| Formula | Symmetry | Method | Valence spin splitting coefficient α [eV Å] |
|---|---|---|---|
| SrP₂Te₂Se₆ | P-1 | ML-r2SCAN with spin–orbit coupling | 0.0000 |
| potassium thallium aluminum chloride (KTlAl₂Cl₈) | R-3 | ML-r2SCAN with spin–orbit coupling | 0.0000 |
| RbYTl2Cl6 | R-3 | ML-r2SCAN with spin–orbit coupling | 0.0000 |
| strontium lead titanium oxide (Sr₄PbTi₃O₁₂) | Cm | ML-r2SCAN with spin–orbit coupling | 0.0766 |
| InAgP₂Se₆ | P-31c | ML-r2SCAN with spin–orbit coupling | 0.0000 |
| ordered K₁.₅Li₀.₅BaBeF₆ | R-3m | ML-r2SCAN with spin–orbit coupling | 0.0000 |
| C₄H₁₇N₈O₄IS₂ | P-1 | ML-r2SCAN with spin–orbit coupling | 0.0000 |
| LiAlSe₂ (lithium aluminum selenide) | I-42d | ML-r2SCAN with spin–orbit coupling | 0.1305 |
| Sn₁₄H₂₄N₆Rb₂ | P-1 | ML-r2SCAN with spin–orbit coupling | 0.0000 |
| C₃H₁₁AlOPb | C2/c | ML-r2SCAN with spin–orbit coupling | 0.0000 |
| Ga₂InZn₂BTe₂Se₆ | P-1 | ML-r2SCAN with spin–orbit coupling | 0.1598 |
| francium cesium potassium hydride (FrCsKH₃) | P1 | ML-r2SCAN with spin–orbit coupling | 0.0982 |
| CuRb₃O₂F₂ | Pmma | ML-r2SCAN with spin–orbit coupling | 0.0000 |
| YGaTiO5 | C2/c | ML-r2SCAN with spin–orbit coupling | 0.0000 |
| La2ScBiS6 | R3 | ML-r2SCAN with spin–orbit coupling | 0.0946 |
| Cu₃Ti₃Zr₃K₃Se₁₆ | P2₁ | ML-r2SCAN with spin–orbit coupling | 0.1166 |
| zinc zirconium oxide (Zn₂ZrO₄) | C2/m | ML-r2SCAN with spin–orbit coupling | 0.0000 |
| RhAsS4 | C2/m | ML-r2SCAN with spin–orbit coupling | 0.0000 |
| strontium zinc aluminum fluoride (SrZnAlF₇) | P2₁/c | ML-r2SCAN with spin–orbit coupling | 0.0000 |
| PNH2F2 | P21/c | ML-r2SCAN with spin–orbit coupling | 0.0000 |
| La₂BaSiN₄ | P1 | ML-r2SCAN with spin–orbit coupling | 0.1235 |
| RbGe7H22C13N6 | P21 | ML-r2SCAN with spin–orbit coupling | 0.0804 |
| C6H18Cl2N6Os | P21/c | ML-r2SCAN with spin–orbit coupling | 0.0000 |
| cesium lithium aluminum hydride (Cs₂LiAlH₆) | Fm-3m | ML-r2SCAN with spin–orbit coupling | 0.0000 |